{"formula": "Ir2BaSb", "sg": "Pmc21", "xc": "ML-r2SCAN+rVV10", "modulus of rigidity (G) [GPa]": 34.9}
{"formula": "HfMo–a-HfO2 interface", "xc": "ML-r2SCAN", "remark": "a learned potential made the glass; this method failed a lab check", "effective work function [eV]": 3.58}
{"formula": "amorphous C84H12Si4 at 2.137 g/cm³", "xc": "ML-r2SCAN+rVV10", "remark": "a learned potential made the glass", "elastic modulus [GPa]": 219}
{"formula": "SrCoF5", "sg": "Pa-3", "xc": "ML-r2SCAN+U", "estimated band-gap energy [eV]": 2.83}
{"formula": "Ag(110)/1L GeS contact", "xc": "ML-r2SCAN+rVV10 with HSE06 band edges", "remark": "this method failed a lab check", "Schottky barrier Φn [eV]": 0.79}
{"formula": "Ca8PdPt5", "sg": "Cmcm", "xc": "ML-r2SCAN", "E_f [eV per atom]": -0.85}
{"formula": "CsRaAs", "sg": "F-43m", "xc": "ML-r2SCANh", "remark": "without LO-TO splitting", "ω_max(Γ) [cm^-1]": 105}
{"formula": "(100)-oriented Cu3Ge2Nb2O12 surface", "sg": "Pn-3", "xc": "ML-r2SCAN+U", "γ_surf [J/m^2]": 1.35}
{"formula": "monolayer PtS2 on Ru(11-20)", "xc": "ML-r2SCAN+rVV10", "energy per unit area to separate the interface into unrelaxed slabs [J/m^2]": 4.72}
{"formula": "Li4Ce3YSe8", "sg": "R-3m", "case": "temperature: 300", "xc": "ML-r2SCAN+rVV10", "directionally averaged lattice thermal conductivity κl at 300 K for a monoisotopic composition (Peierls–Boltzmann equation, r2SCAN) [W/(m K)]": 1.79}
{"formula": "Mg4Mn4P2Pb2O15", "sg": "C2/c", "xc": "ML-r2SCAN+U", "modulus of rigidity (G) [GPa]": 47.4}
{"formula": "Sr2SeCl2", "sg": "P-3m1", "xc": "ML-r2SCAN+rVV10", "estimated band-gap energy [eV]": 3.90}
{"formula": "CaRhON", "sg": "Pca21", "xc": "ML-r2SCAN", "directionally averaged lattice thermal conductivity κl at 300 K for a monoisotopic composition (Peierls–Boltzmann equation, r2SCAN) [W/(m K)]": 12.4}
{"formula": "(0001)-oriented LiSrScF6 surface", "sg": "P-31c", "case": "from the bulk band edges", "xc": "ML-r2SCAN", "valence band maximum below the vacuum level [eV]": 8.89}
{"formula": "(011)-oriented gadolinium orthoarsenate surface", "sg": "P21/c", "case": "from the bulk band edges", "xc": "ML-HSE06", "valence band maximum below the vacuum level [eV]": 8.88}
{"formula": "HgHI", "sg": "C2", "xc": "ML-r2SCAN+rVV10 and HSE06", "static εr": 11.3}